Surrogate-model predictions

## zinc-blende BN, B-vacancy-assisted migration of B-site Ca, -4 charge state
estimated HSE results
migration barrier: 3.54 eV